Machine-learning estimates, not calculations

wurtzite OZn, O-Li pair (O_Zn–Li_Zn) by ML-predicted HSE06 => binding energy (positive if they attract) (Li_Zn(-1) + O_Zn(0) → Li_Zn–O_Zn(-1)) 0.51 eV
wurtzite BeO, vacancy-assisted diffusion of substitutional F on O sites, q = -1 by ML-estimated HSE06 => migration barrier 5.38 eV
zincblende SeZn in F-43m, F-S pair (F_i–S_Se) by ML-HSE06 => binding energy (positive if they attract) (S_Se(0) + F_i(+1) → S_Se–F_i(+1)) 0.32 eV
zincblende GaP in F-43m, Na-Se pair (Na_i–Se_P) by ML-predicted HSE06 => binding energy (positive if they attract) (between neutral defects) -0.12 eV
4H-CSi, vacancy-Pd pair (V_Si–Pd_Si) by surrogate HSE06 (remark: shallow levels aren't counted) => transition level below conduction band (-1/-2) 1.29 eV
C in Fd-3m, Cl-Ga pair (Cl_i–Ga_C) by ML-estimated HSE06 => binding energy (positive if they attract) (Ga_C(-1) + Cl_i(0) → Ga_C–Cl_i(-1)) 0.75 eV
ZrO2 in P21/c, Ti migration by the interstitial mechanism, monoclinic, charge +3 by ML-estimated r2SCAN => migration barrier 2.43 eV
beta-Ga2O3 in C2/m, O-P pair (O_i–P_O) by estimated HSE06 => binding energy (positive if they attract) (Fermi level at mid-gap) 2.6 eV
wurtzite GaN, vanadium interstitial paired with a Ge substitutional on Ga by ML-estimated HSE06 (remark: shallow levels aren't counted) => transition level below conduction band (+4/+3) 2.44 eV
GeO2 in P3121, C migration by the interstitial mechanism, α-quartz, charge -2 by ML-estimated r2SCAN => migration barrier 1.94 eV
anatase O2Ti, Cr_i diffusion, q = +1 by ML-estimated r2SCAN => migration barrier 0.86 eV
h-BN in P63/mmc, In on B's site next to a vacancy of B by estimated HSE06 (remark: shallow levels aren't counted) => transition level above valence band (0/-1) 2.42 eV
HfZrO4 in Pc, C on O's site next to Fe on Zr's site, an ordered alloy by ML-predicted HSE06 => binding energy (positive if they attract) (C_O(+2) + Fe_Zr(-1) → C_O–Fe_Zr(+1)) 2.46 eV
HfSiO4 in I41/amd, Ge on Hf's site next to a vacancy of Si by ML-predicted HSE06 => binding energy (positive if they attract) (Ge_Hf(0) + v_Si(0) → Ge_Hf–v_Si(0)) 0.82 eV
GaSb-I, P-P pair (P_Ga–P_Ga) by ML-predicted HSE06 => binding energy (positive if they attract) (Fermi level at the conduction band's bottom) 0.46 eV
hexagonal La2O3 in P-3m1, Cr-Li pair (Cr_i–Li_La) by surrogate HSE06 (remark: shallow levels aren't counted) => transition level above valence band (+2/+1) 2 eV
fluorite-type CaF2, Hf_i diffusion, q = +4 by ML-r2SCAN => migration barrier 2.89 eV
c-Si, vanadium interstitial paired with a substitutional In dopant by surrogate HSE06 (remark: shallow levels aren't counted) => transition level above valence band (+1/0) 0.85 eV
α-Al2O3, Cu-Cl pair (Cu_i–Cl_O) by estimated HSE06 (remark: shallow levels aren't counted) => transition level above valence band (0/-2) 8 eV
bixbyite In2O3, F-Sc pair (F_i–Sc_In) by ML-estimated HSE06 => binding energy (positive if they attract) (Sc_In(+1) + F_i(0) → Sc_In–F_i(+1)) 0.57 eV
hafnium oxide HfO2 in Pca2_1, K-H pair (K_i–H_i) by ML-predicted HSE06 (remark: shallow levels aren't counted) => transition level above valence band (+2/0) 3.79 eV
α-quartz O2Si in P3_221, Be-Zn pair (Be_i–Zn_Si) by ML-HSE06 => binding energy (positive if they attract) (Fermi level at the conduction band's bottom) 0.98 eV
indium gallium zinc oxide InGaZnO4 in P2/m, F-Ti pair (F_i–Ti_Ga), an ordered alloy by ML-HSE06 => binding energy (positive if they attract) (Ti_Ga(+1) + F_i(0) → Ti_Ga–F_i(+1)) 0.27 eV
wurtzite AlN in P63mc, Sc on Al's site next to interstitial Cl by ML-predicted HSE06 => binding energy (positive if they attract) (between neutral defects) 0.57 eV
sinoite (N2OSi2), O-B pair (O_Si–B_Si) by ML-predicted HSE06 (remark: shallow levels aren't counted) => transition level above valence band (+1/0) 1.35 eV
zincblende CdTe in F-43m, P-Na pair (P_Te–Na_Cd) by ML-estimated HSE06 => binding energy (positive if they attract) (Na_Cd(-1) + P_Te(+1) → Na_Cd–P_Te(0)) 0.8 eV
cuprite Cu2O, S-Na pair (S_O–Na_Cu) by ML-HSE06 => binding energy (positive if they attract) (Na_Cu(0) + S_O(+1) + h⁺ → Na_Cu–S_O(+2)) 0.16 eV
zincblende AsGa in F-43m, Mg-Ba pair (Mg_Ga–Ba_Ga) by ML-HSE06 (remark: shallow levels aren't counted) => transition level above valence band (0/-1) 0.46 eV
CuAu-type In0.5Ga0.5As, Na-Si pair (Na_i–Si_In), an ordered alloy by ML-predicted HSE06 => binding energy (positive if they attract) (Si_In(+1) + Na_i(+1) → Si_In–Na_i(+2)) -0.4 eV
beta-N4Si3, O-Ga pair (O_i–Ga_N) by surrogate HSE06 (remark: shallow levels aren't counted) => transition level above valence band (-2/-4) 5.46 eV
c-AsB, Ta-N pair (Ta_B–N_As) by ML-estimated HSE06 => binding energy (positive if they attract) (N_As(-1) + Ta_B(0) → N_As–Ta_B(-1)) 1.71 eV
zincblende TeZn, Fe_i diffusion, q = +1 by ML-estimated r2SCAN => migration barrier 0.39 eV